A fitted model's guesses (not first-principles results):

[ML-r2SCAN+U] zinc vanadium molybdenum oxide ZnVMoO₄ (C2/c, #15), absolute temperature 300 K: isotopically pure lattice thermal conductivity = 23.5 W/(m K)
[ML-HSE06 + spin-orbit coupling] In₀.₈₁₂₅Ga₀.₁₈₇₅As₀.₆₈₇₅P₀.₃₁₂₅/GaAs heterostructure, strained to InP (001) (remark: this method failed a lab check): hole barrier from the first layer into the second = -0.23 eV